Approximate values from a learned model for possibly hypothetical materials (not simulated directly):

Q: What does ML-r²SCAN give for a-Zr0.72Bi0.22Ta0.06O1.92 (remark: a learned potential made the glass)?
A: The static k value is 25.0.

Q: What does ML-r²SCAN give for amorphous Zn60In16Sn16Ga8 oxide (remark: a learned potential made the glass)?
A: The static k value is 14.1.

Q: What does ML-r²SCAN give for a-W0.79La0.21O2.69 (remark: a learned potential made the glass)?
A: The static k value is 11.4.

Q: What does ML-r²SCAN give for a-Te0.47Sb0.4S0.13 (remark: a learned potential made the glass)?
A: The static k value is 41.8.

Q: What does ML-r²SCAN give for amorphous Ge77Ti15La8 oxide (remark: a learned potential made the glass)?
A: The static k value is 8.8.

Task: estimate the ML-r²SCAN result for a-Te0.48Y0.39Zr0.13O1.8 (remark: a learned potential made the glass).
Answer: static k value 17.4

Task: estimate the ML-r²SCAN result for amorphous Ta69Ga13Ti12Nb6 oxide (remark: a learned potential made the glass).
Answer: static k value 18.2

Q: What does ML-r²SCAN give for a-Se0.6Sb0.33Ge0.07 (remark: a learned potential made the glass)?
A: The static k value is 22.2.

Task: estimate the ML-r²SCAN result for amorphous Hf69Al24Si7 oxynitride with 50% N (remark: a learned potential made the glass).
Answer: static k value 20.0

Q: What does ML-r²SCAN give for a-La0.52Sr0.33Si0.15O1.41 (remark: a learned potential made the glass)?
A: The static k value is 18.9.

Task: estimate the ML-r²SCAN result for amorphous Hf34.9Si1.8O43N20.3 (remark: a learned potential made the glass).
Answer: static k value 22.2

Task: estimate the ML-r²SCAN result for a-Hf0.43Ta0.29Ti0.28O2.15 (remark: a learned potential made the glass).
Answer: static k value 20.9

Q: What does ML-r²SCAN give for amorphous lithium barium zirconium oxynitride (Li0.79Ba0.15Zr0.06O0.312N0.235) (remark: a learned potential made the glass)?
A: The static k value is 12.9.

Task: estimate the ML-r²SCAN result for amorphous yttrium calcium aluminum oxynitride (Y0.53Ca0.32Al0.15O0.309N0.687) (remark: a learned potential made the glass).
Answer: static k value 18.8

Q: What does ML-r²SCAN give for amorphous Si59B21Ti20 oxide (remark: a learned potential made the glass)?
A: The static k value is 5.10.

Task: estimate the ML-r²SCAN result for amorphous Si33.8Al5.1O33N28.1 (remark: a learned potential made the glass).
Answer: static k value 6.49